ML estimates for real and hypothetical materials (not calculations)

| crystal | space group | system | method | remark | result |
|---|---|---|---|---|---|
| ZnCr2Si2NiO9 | Pna21 | (110) surface | ML-r²SCAN+U | - | ionization potential 5.97 eV |
| BaZrO$_3$ (BZO) | #167 | Ti$_{Zr}$ defect | ML-r²SCAN with HSE06 band edges | further charges may be stable | transition level above valence band (0/-1) 3.97 eV |
| junction between Zn$_{0.625}$Mg$_{0.375}$O and Al$_{0.8125}$In$_{0.1875}$N on GaN(0001) | - | - | ML-HSE06 + spin-orbit coupling | this method failed a lab check | electron barrier from the first layer into the second 0.15 eV |
| YMgZnCu$_{13}$ | #174 | - | ML-r2SCAN | - | plasma frequency 5.10 eV |
| 4H-SiC/a-Ga$_{0.9}$Hf$_{0.1}$O$_{1.33}$N$_{0.15}$ interface | - | - | ML-r²SCAN with hybrid band edges | a learned potential made the glass; this method failed a lab check | electron barrier -0.84 eV |
| Pnnm FeAs2(010) on P4/nmm LaOF(101), fit 2 | - | - | ML-r²SCAN+rVV10 with HSE06 band edges | - | valence offset (film less substrate) 2.16 eV |
| Ti4V2AgS11 | R-3m | - | ML-vdW-DF3-opt2 | - | estimated band gap 0.00 eV |
| TaNi$_3$/Ga$_2$AsSb(110) interface | - | - | ML-r²SCAN with HSE06 band edges | this method failed a lab check | electron barrier 0.09 eV |
| P21/m NbSe3(001) on C2/m Hf2Te(001) | - | - | ML-r²SCAN+rVV10 | this method failed a lab check | work of separation 1.12 J/m² |
| Ag$_2$ScSbS$_4$ | #74 | - | ML-r2SCAN | - | hole mass 0.320 m_e |
| Zn$_3$Sn$_2$O$_7$ | #36 | - | ML-r2SCAN | - | bulk modulus 182 GPa |
| In0.625Al0.375P/Al0.75Ga0.25As0.625P0.375 on Ge(110) | - | - | ML-HSE06 + spin-orbit coupling | this method failed a lab check | electron barrier from the first layer into the second -0.02 eV |
| Pt$_2$Ge$_3$(100) (Pnma)/MoP(10$\bar{1}$0) (P$\bar{6}$m2) junction | - | - | ML-r²SCAN+rVV10 | this method failed a lab check | work of separation 2.42 J/m² |
| Al49In14Ru3Au5 | P-31m | - | ML-LDA | - | bulk modulus 87 GPa |
| Fe5Ga2Si | I4/mmm | neutral Fe vacancy, Fe-rich | ML-r2SCAN | - | defect formation energy 0.58 eV |
| NaLiCa$_3$Cl$_4$F$_4$ | #166 | - | ML-r2SCAN | - | bulk modulus 35.3 GPa |
| VRh/SiGe(001) interface | - | - | ML-r2SCAN | - | interface energy -0.21 J/m² |
| CuC$_2$N$_2$H$_{10}$Cl$_4$ | #14 | - | ML-r²SCAN+rVV10 | without LO-TO splitting | top optical phonon 3506 cm⁻¹ |
| WC on ZnS(001) | - | - | ML-r2SCAN | - | interface energy 2.38 J/m² |
| junction between CaSnO$_3$ and LaSc$_{0.5}$Al$_{0.5}$O$_3$ on La$_{0.5}$Bi$_{0.5}$Al$_{0.5}$Sc$_{0.5}$O$_3$(001) | - | - | an ML model of a dielectric-dependent hybrid + spin-orbit coupling | this method failed a lab check | hole barrier from the first layer into the second -0.79 eV |
| TbTe(100) (Fm$\bar{3}$m) on a CaAgAs(0001) (P$\bar{6}$2m) substrate, fit 2 | - | - | ML-r²SCAN+rVV10 with HSE06 band edges | this method failed a lab check; 4f levels left out | electron barrier 0.24 eV |
| LiOsH$_2$Br$_8$ | #1 | - | ML-r²SCAN+rVV10 | - | mean electron mass 5.8 electron masses |
| Sr$_6$Dy$_4$Mn$_3$Si$_3$Pd$_3$S$_{27}$ | #36 | - | ML-r2SCAN | without LO-TO splitting | top optical phonon 573 cm⁻¹ |
| Ti2Ru3Sb | P-31m | - | ML-r2SCAN | - | energy of formation -0.55 eV per atom |